Estimated by a model fitted to DFT

ML-HSE06 run on wurtzite gallium nitride (P6_3mc, No. 186), La replacing Ga complexed with C replacing Ga (remark: shallow levels aren't counted) finished: ε(+2/+1) − E_v = 0.33 eV
ML-HSE06 run on monoclinic hafnia (P2_1/c, No. 14), interstitial F atom complexed with P replacing O (remark: shallow levels aren't counted) finished: ε(+6/+4) − E_v = 1.2 eV